Approximate values from a learned model for real and hypothetical materials (not first-principles results):

ML-r2SCAN meta-GGA run on Cu₂GeTe₃ (Imm2) finished: mean atomic volume = 27 Å^3/atom
ML-r2SCAN meta-GGA run on GdHBrF (R3̄m) finished: conduction-band polaron mass = 13 m0
ML-r2SCAN meta-GGA run on BaPt₂CuZn (I4̄m2) finished: 650 nm reflectance = 49 %
ML-r2SCAN meta-GGA run on Mg2CuAu3Al4 (P-4m2) finished: perceptual lightness L* = 86
ML-r2SCAN+rVV10 run on NaC4P10H10Cl2 (P-1) finished: B = 14 GPa
ML-r2SCAN meta-GGA run on HfFe₄Pt (F4̄3m) finished: average imaginary part of the interband relative permittivity (800–2500 nm) = 50
ML-r2SCAN+U run on Mg2ZnNb2O8 (Cmce) finished: single-crystal elastic constant C44 = 56 GPa
ML-HSE06+SOC run on In₀.₆₂₅Al₀.₃₇₅As₀.₆₂₅P₀.₃₇₅–In₀.₅Al₀.₅As₀.₈₇₅Sb₀.₁₂₅ heterointerface on a (001) In₀.₆₂₅Ga₀.₃₇₅As₀.₅Sb₀.₅ substrate finished: predicted Eg(In₀.₅Al₀.₅As₀.₈₇₅Sb₀.₁₂₅) = 0.8 eV